Predictions of a model fitted to DFT for materials that may not exist (not simulated directly).

When a TiAl (001)/BaO (100) stack is calculated with ML-r2SCAN+rVV10 (remark: this method failed a lab check), the work of separation (WoS) is 1.65 J m⁻². When amorphous Sr50As50 oxynitride with 18% N is calculated with an ML model of a learned potential, the density ρ is 4.28 g/cm3.